Compound & Space group & Functional & Result \\
\hline
NaHf3Zr8P8WN4 & No. 166 & ML-PBEsol & phonon-limited resistivity at 300 K 58 μΩ cm \\
Y (0001)/Mg-terminated KMgF3 (001) interface & - & ML-r2SCAN+rVV10 with HSE06 band edges & electron barrier 2.53 eV \\